Values estimated by a neural network for materials that may not exist.

crystal  functional  remark  electron barrier [eV]
Pt(100)/single-layer GeSe junction  ML-r²SCAN+rVV10 with HSE06 band edges  this method failed a lab check  0.8
ZrSiTe/single-layer WSSe (S side down) junction  ML-r²SCAN+rVV10 with HSE06 band edges  this method failed a lab check  0.9